Approximate values from a learned model for real and hypothetical materials

- SrSe(100) on InF₃(112̄0): ML-r²SCAN+rVV10 with HSE06 band edges valence band offset ΔEv (positive if lower in InF₃) 5.09 eV
- BaPa₂N₄ (space group Fd3̄m, no. 227): ML-HSE06 hybrid DFT estimated Eg 2.93 eV
- ScIn₃ on Ge(110): ML-r2SCAN meta-GGA interfacial energy 0.47 J/m²
- KZnAsO₄ (space group I4̄, no. 82), F dopant on an O site: ML-HSE06 hybrid DFT (remark: further charges may be stable) (+/0) level relative to the valence band maximum 3.25 eV